Estimated by a model fitted to DFT

wurtzite aluminium nitride in No. 186, K interstitial defect next to a vanadium interstitial defect; surrogate HSE06; binding energy ((K_i-vanadium_i) (q = +1) from K_i (q = +1) + vanadium_i (q = 0), energy released on pairing) 0.53 eV
HfZrO4 in Pc, Na on Hf's site next to Na on Hf's site, an ordered alloy; ML-HSE06; binding energy ((Na_Hf-Na_Hf) (q = -4) from Na_Hf (q = -3) + Na_Hf (q = -1), energy released on pairing) 0.23 eV
zinc-blende InP in F-43m, C on P's site next to Na on In's site; ML-HSE06; binding energy (neutral defects, energy released on pairing) 0.78 eV
hexagonal gallium mononitride, missing N atom next to a Be interstitial defect (v_N–Be_i); ML-estimated HSE06; binding energy (Fermi energy at mid-gap, energy released on pairing) -0.4 eV
zinc-blende ZnSe, substitutional Zr impurity at the Zn site next to a Cu interstitial defect (Zr_Zn–Cu_i); ML-HSE06; binding energy (Fermi energy at the valence band edge, energy released on pairing) -0.57 eV
α-quartz silicon(IV) oxide, substitutional Al impurity at the Si site next to a missing Si atom (AlSi–VSi); ML-HSE06; binding energy ((Al_Si-v_Si) (q = 0) from Al_Si (q = 0) + v_Si (q = 0), energy released on pairing) 1.82 eV
monoclinic indium gallium zinc oxide in No. 10, substitutional F impurity at the O site next to a substitutional La impurity at the Ga site (FO–LaGa), an ordered alloy; ML-estimated HSE06; binding energy ((F_O-La_Ga) (q = +2) from F_O (q = +1) + La_Ga (q = +1), energy released on pairing) 0.11 eV
rutile GeO2 in P42/mnm, Lu on Ge's site next to N on O's site; estimated HSE06; binding energy ((Lu_Ge-N_O) (q = +2) from Lu_Ge (q = 0) + N_O (q = +2), energy released on pairing) 2.03 eV
germanium-I, Al at a substitutional site next to a vanadium interstitial defect; estimated HSE06; binding energy ((Al_Ge-vanadium_i) (q = 0) from Al_Ge (q = -1) + vanadium_i (q = +1), energy released on pairing) 0.6 eV
m-zirconium(IV) oxide, substitutional Cl impurity at the O site next to a substitutional In impurity at the Zr site (ClO–InZr); surrogate HSE06; binding energy (neutral defects, energy released on pairing) 5.14 eV
2H-moly disulfide, substitutional B impurity at the Mo site next to a F interstitial defect (B_Mo–F_i); estimated HSE06; binding energy (neutral defects, energy released on pairing) 0.59 eV
wurtzite beryllium monoxide, Co interstitial defect next to a Ni interstitial defect (Co_i–Ni_i); ML-HSE06; binding energy (Fermi energy at mid-gap, energy released on pairing) 0.45 eV
cubic scandium sesquioxide in No. 206, Cl interstitial defect next to a vanadium interstitial defect; ML-estimated HSE06; binding energy (Fermi energy at mid-gap, energy released on pairing) 0.48 eV
cubic diindium trioxide, substitutional Sn impurity at the In site next to a Ni interstitial defect (Sn_In–Ni_i); ML-predicted HSE06; binding energy ((Sn_In-Ni_i) (q = +1) from Sn_In (q = +1) + Ni_i (q = 0), energy released on pairing) 0.05 eV
zinc-blende gallium monoarsenide, substitutional Si impurity at the As site next to a substitutional Y impurity at the Ga site (SiAs–YGa); ML-predicted HSE06; binding energy (Fermi energy at mid-gap, energy released on pairing) -0.12 eV
3C-carborundum in No. 216, substitutional Te impurity at the Si site next to a missing C atom (TeSi–VC); ML-estimated HSE06; binding energy (neutral defects, energy released on pairing) 2.85 eV
alpha-aluminum(III) oxide, substitutional Li impurity at the Al site next to a substitutional Sn impurity at the Al site (LiAl–SnAl); estimated HSE06; binding energy (neutral defects, energy released on pairing) 5.56 eV
zircon-type hafnium(IV) silicate, substitutional Al impurity at the Si site next to a substitutional Cl impurity at the O site (AlSi–ClO); ML-predicted HSE06; binding energy (Fermi energy at the valence band edge, energy released on pairing) 1.21 eV
beta-gallium sesquioxide, substitutional C impurity at the O site next to a substitutional I impurity at the O site (CO–IO); ML-HSE06; binding energy ((C_O-I_O) (q = +3) from C_O (q = +2) + I_O (q = +1), energy released on pairing) -0.15 eV
tungstenite (tungsten(IV) sulfide) in No. 194, H interstitial defect next to a vanadium interstitial defect; ML-estimated HSE06; binding energy ((H_i-vanadium_i) (q = 0) from H_i (q = -1) + vanadium_i (q = +1), energy released on pairing) 1.79 eV
rhombohedral LaAlO3 in R-3c, Sr on La's site next to interstitial C; ML-estimated HSE06; binding energy ((Sr_La-C_i) (q = -3) from Sr_La (q = -1) + C_i (q = -2), energy released on pairing) -0.16 eV
monoclinic hafnium(IV) oxide in No. 14, substitutional Na impurity at the Hf site next to a Li interstitial defect (Na_Hf–Li_i); ML-estimated HSE06; binding energy ((Na_Hf-Li_i) (q = -2) from Na_Hf (q = -3) + Li_i (q = +1), energy released on pairing) 1.47 eV
rock-salt magnesium monoxide, substitutional Nb impurity at the Mg site next to a substitutional Ti impurity at the Mg site (NbMg–TiMg); surrogate HSE06; binding energy ((Nb_Mg-Ti_Mg) (q = 0) from Nb_Mg (q = 0) + Ti_Mg (q = 0), energy released on pairing) 0.46 eV
hexagonal La2O3 in P-3m1, vacancy of La next to interstitial Fe; estimated HSE06; binding energy ((v_La-Fe_i) (q = -1) from v_La (q = -3) + Fe_i (q = +2), energy released on pairing) 2.5 eV